Estimates, from a fitted model

For each compound: ML-estimated bandgap [eV]; ML-estimated highest zone-center phonon frequency [cm⁻¹]; ML-estimated thermal conductivity [W/(cm K)]; ML-estimated zero-frequency dielectric constant; ML-estimated modulus of rigidity [GPa]
RbAlSn₂S₆ 2.71 470 0.0093 10.7 14.1
RbGe₀.₈As₀.₂Cl₃ 2.86 370 0.0053 7.8 6.8
In₂Na₂Se₆Si 2.64 440 0.0094 9.2 10.7
K₀.₆Rb₀.₄N₃ 5.25 2000 0.0170 5.8 11.5
EuInCuTe₃ 1.25 180 0.0103 15.2 17.0
CaS₀.₉Se₀.₁ 4.28 270 0.087 10.0 41.8
AlAs₀.₀₆Sb₀.₉₄ 1.62 340 0.239 11.8 31.5
Co₂P₄PbO₁₃ 3.86 1200 0.0236 8.9 45.7
Ca0.7Sr1.3Fe2O5 2.04 690 0.0428 19.2 64
Sr₂ZnSO₆ 5.57 1100 0.0212 13.1 44.4
LiCa₀.₀₄Eu₀.₉₆Sb 0.80 270 0.0196 17.5 27.5
SbF5 6.38 750 0.0257 4.89 14.5
Na₂H₆PtS₆ 2.17 2000 0.0138 7.7 9.3
NaSbWO₆ 3.42 920 0.0473 17.2 58
AgSbSeO 1.19 420 0.0064 99 26.6
PH6C6BrO3 3.73 3400 0.0162 3.70 6.1